crystal, space group, system, functional, result
tetragonal B₂N₄Sr₃, No. 139, at 300 kelvin, ML-r2SCAN, isotopically pure lattice thermal conductivity 3.21 W/(m K)
tetragonal BaCuF₄, No. 140, at 300 kelvin, ML-r2SCAN, isotopically pure lattice thermal conductivity 1.95 W/(m K)
triclinic Bi₂O₁₃Zr₅, No. 2, -, ML-r2SCAN, mean lattice thermal conductivity with one isotope of each element at 300 K by the Boltzmann equation in r2SCAN 2.25 W/(m K)
tetragonal PdRuSn₂Ta₂, No. 122, at 300 kelvin, ML-r2SCAN, isotopically pure lattice thermal conductivity 11.7 W/(m K)
rhombohedral Au₂SSiTe₄Zn₂, No. 160, at 300 kelvin, ML-r2SCAN, isotopically pure lattice thermal conductivity 0.78 W/(m K)
triclinic CdCs₄In₄Se₁₆SiY₆, No. 2, temperature: 300, ML-r2SCAN+rVV10, mean lattice thermal conductivity with one isotope of each element at 300 K by the Boltzmann equation in r2SCAN 0.52 W/(m K)
CuPO4, Pnma, at 300 K, ML-r2SCAN, isotopically pure lattice thermal conductivity 9.1 W/(m K)
cubic Co₄Cu₃LaO₁₂, No. 204, at 300 kelvin, ML-r2SCAN+U, isotopically pure lattice thermal conductivity 30.6 W/(m K)
La3O3(O2)2, P21/m, at 300 K, ML-r2SCAN, isotopically pure lattice thermal conductivity 2.60 W/(m K)
cubic Ba₂O₆PoZr, No. 225, -, ML-r2SCAN, mean lattice thermal conductivity with one isotope of each element at 300 K by the Boltzmann equation in r2SCAN 2.57 W/(m K)
CaZrS3, Pnma, -, ML-r2SCAN, mean lattice thermal conductivity with one isotope of each element at 300 K by the Boltzmann equation in r2SCAN 2.38 W/(m K)
monoclinic AgBaFTe, No. 11, -, ML-r2SCAN+rVV10, mean lattice thermal conductivity with one isotope of each element at 300 K by the Boltzmann equation in r2SCAN 0.95 W/(m K)
monoclinic Ge₂Hg₄MgS₉, No. 9, -, ML-r2SCAN+rVV10, mean lattice thermal conductivity with one isotope of each element at 300 K by the Boltzmann equation in r2SCAN 0.44 W/(m K)
BeGaVO4, Pnma, -, ML-r2SCAN, mean lattice thermal conductivity with one isotope of each element at 300 K by the Boltzmann equation in r2SCAN 14.9 W/(m K)
K2Mg3O4, Pnma, temperature: 300, ML-r2SCAN+rVV10, mean lattice thermal conductivity with one isotope of each element at 300 K by the Boltzmann equation in r2SCAN 2.83 W/(m K)
BaO3, Aea2, at 300 K, ML-r2SCAN, isotopically pure lattice thermal conductivity 1.88 W/(m K)
rhombohedral As₃KO₁₂Sn₂, No. 148, temperature: 300, ML-r2SCAN, mean lattice thermal conductivity with one isotope of each element at 300 K by the Boltzmann equation in r2SCAN 1.67 W/(m K)
orthorhombic Fe₂GeO₄, No. 62, at 300 kelvin, ML-r2SCAN+U, isotopically pure lattice thermal conductivity 4.5 W/(m K)
monoclinic As₃Ga₅Se₃, No. 8, at 300 kelvin, ML-r2SCAN, isotopically pure lattice thermal conductivity 10.9 W/(m K)
Sr2OI, P212121, at 300 K, ML-r2SCAN+rVV10, isotopically pure lattice thermal conductivity 1.21 W/(m K)
hexagonal Ba₅ClO₁₂P₃, No. 176, at 300 kelvin, ML-r2SCAN, isotopically pure lattice thermal conductivity 1.18 W/(m K)
cubic Ba₂IrO₆Zn, No. 225, at 300 kelvin, ML-r2SCAN, isotopically pure lattice thermal conductivity 4.5 W/(m K)
monoclinic Li₂TbTe₄Y, No. 12, at 300 kelvin, ML-r2SCAN+rVV10, isotopically pure lattice thermal conductivity 2.07 W/(m K)
monoclinic Ba₃RhSe₅, No. 4, at 300 kelvin, ML-r2SCAN, isotopically pure lattice thermal conductivity 0.54 W/(m K)